## monolayer ZrNCl on RhTe2
ML-r²SCAN+rVV10 results
unrelaxed work of separation: 0.22 J/m²

## monolayer ZrS2 on TaN(110)
ML-r²SCAN+rVV10 results
unrelaxed work of separation: 2.23 J/m²

## monolayer h-BN on Hf(0001)
ML-r²SCAN+rVV10 results
unrelaxed work of separation: 1.55 J/m²

## Ru(10-10)/WSSe monolayer (Se side down) contact
ML-r²SCAN+rVV10 results
unrelaxed work of separation: 1.32 J/m²

## Cu₃Au(111)/WSSe monolayer (S side down) contact
ML-r²SCAN+rVV10 results
unrelaxed work of separation: 0.72 J/m²

## NbSe₂/MoSe₂ monolayer contact
ML-r²SCAN+rVV10 results
unrelaxed work of separation: 0.32 J/m²

## TiN(100)/SnSe₂ monolayer contact
ML-r²SCAN+rVV10 results
unrelaxed work of separation: 1.16 J/m²

## Ru(0001)/TiS₃ monolayer contact
ML-r²SCAN+rVV10 results
unrelaxed work of separation: 3.02 J/m²

## Cr(100)/WS₂ monolayer contact
ML-r²SCAN+rVV10 results
unrelaxed work of separation: 2.28 J/m²

## Pt₃Sn(111)/GaSe monolayer contact
ML-r²SCAN+rVV10 results
unrelaxed work of separation: 0.61 J/m²

## Ti₂CCl₂/TiS₃ monolayer contact
ML-r²SCAN+rVV10 results
unrelaxed work of separation: 0.28 J/m²

## Ni(111)/SnS monolayer contact
ML-r²SCAN+rVV10 results
unrelaxed work of separation: 1.68 J/m²